LiLa3Ta2O8F4 in C2/c, (110) surface, from the bulk band edges | ML-r2SCAN | ionisation energy 6.65 eV
monoclinic ZnCuAg2F6 in P2_1/c, monoclinic | ML-r2SCAN | ΔH_f -1.78 eV atom⁻¹
β1-ThK2F6 | ML-r2SCAN | ion-clamped dielectric constant 2.25
rhombohedral PbCaSe2 in R-3m, rhombohedral, (0001) face | ML-r2SCAN+rVV10 | γ_surf 0.57 J/m²
trigonal CdMg5S6 in P31m, trigonal, neutral sulfur monovacancy (V_S), S-rich | ML-r2SCAN+rVV10 | ΔE_f 3.56 eV
monoclinic CuAgSb2Se4 in P2_1/m, monoclinic, selenium monovacancy (V_Se), in the growth regime where the defect forms most readily | ML-r2SCAN+rVV10 with HSE06 band edges (remark: further charges may be stable) | formation energy for E_F in the middle of the band gap 1.40 eV
Sb2Te3 monolayer on a ZrSiTe electrode | ML-r2SCAN+rVV10 with HSE06 band edges (remark: this method failed a lab check) | barrier height Φ_Bn 0.39 eV
monolayer SnO on TiS2 | ML-r2SCAN+rVV10 | unrelaxed W_sep 0.25 J/m²
rhombohedral Al8BC5 in R-3m, rhombohedral | ML-r2SCAN+rVV10 | ΔH_f -0.10 eV atom⁻¹
amorphous As28Si27S45 | ML-r2SCAN+D3 (remark: a learned potential made the glass) | ΔE_f -0.35 eV atom⁻¹
Ti2In5 on InGaAs2(001) | ML-r2SCAN | γ_int 0.59 J/m²
ZrSnF6 in Cmme | ML-r2SCAN+rVV10 | hole effective mass m_h* 1.71 m0
LiI(110) [Fm-3m]/Sr2SnS4(010) [Ama2] heterointerface | ML-r2SCAN+rVV10 with HSE06 band edges | valence-band offset (LiI minus Sr2SnS4) 0.11 eV
monoclinic Ac4O9B2 in P2_1/c, monoclinic, 300 K | ML-r2SCAN | k_L (no isotope scattering) 1.46 W/(m·K)
HfW2(111) [Fd-3m] contact on CaF2(111) [Fm-3m], fit 2 | ML-r2SCAN+rVV10 with HSE06 band edges (remark: this method failed a lab check) | barrier height Φ_Bn 2.61 eV
Sb2Te3 monolayer on a Ta(111) electrode | ML-r2SCAN+rVV10 with HSE06 band edges (remark: this method failed a lab check) | barrier height Φ_Bn 0.02 eV
YAM (YAM), chlorine-on-oxygen substitution (Cl_O), in the growth regime where the defect forms most readily | ML-r2SCAN with HSE06 band edges (remark: further charges may be stable) | formation energy for E_F in the middle of the band gap -0.04 eV
cubic EuNaFr2Cl6 in Fm-3m, cubic | ML-r2SCAN+rVV10 | effective mass of electrons 8.9 m0
ScAgTi2S6 (2L) | ML-r2SCAN+rVV10 (remark: this method failed a lab check) | separation work 0.322 J/m²
A15 tantalum, isolated Au impurity | ML-r2SCAN | E_sol relative to the pure solute element -0.74 eV
Pt3Sn/In2AsP(001) metal-semiconductor junction | ML-r2SCAN | γ_int 0.23 J/m²
glassy (SiO2)0.51(Al2O3)0.204(HfO2)0.217(Sc2O3)0.07 | ML-r2SCAN with HSE06's shift (remark: a learned potential made the glass; this method failed a lab check) | predicted Tauc gap 6.07 eV
monoclinic C9H6Cu3O9 in P2_1/m, monoclinic, oxygen monovacancy (V_O) | ML-r2SCAN+rVV10 with HSE06 band edges (remark: further charges may be stable) | (0/+1) thermodynamic transition level above the valence band edge 1.11 eV
glassy Si65C3N32 (at.%, 2.537 g/cm3) | ML-r2SCAN+rVV10 (remark: a learned potential made the glass) | energy of formation -0.41 eV atom⁻¹
cubic SnO2 (tin dioxide) in Fd-3m, cubic, (100) face, from the bulk band edges | ML-r2SCAN+U | ionisation energy 7.94 eV
triclinic I26H28Cl2CuN4Se4 in P-1, triclinic | ML-r2SCAN+rVV10 | hole effective mass m_h* 4.4 m0
cubic CoFe7Th31Tb in Fm-3m, cubic, (110) face | ML-r2SCAN | γ_surf 1.21 J/m²
Ti2AlC(0001) [P6_3/mmc]/ZnSiO3(010) [C2/c] stack | ML-r2SCAN+rVV10 (remark: this method failed a lab check) | interface separation energy 2.90 J/m²
glassy Ag13Ge20Sb27Te40 (at.%) | ML-r2SCAN+rVV10 (remark: a learned potential made the glass) | gravimetric density 6.18 g cm⁻³
In0.75Ga0.25As0.625Sb0.375/Zn0.0625Cd0.375Mg0.5625S on InAs(001) | ML-HSE06+SOC (remark: this method failed a lab check) | conduction-band offset (Zn0.0625Cd0.375Mg0.5625S minus In0.75Ga0.25As0.625Sb0.375) 0.67 eV
fcc gallium, isolated Sb impurity | ML-r2SCAN | E_sol relative to the pure solute element 0.86 eV
rhombohedral DyNaS2 in R-3m, rhombohedral | ML-r2SCANh | ion-clamped dielectric constant 4.64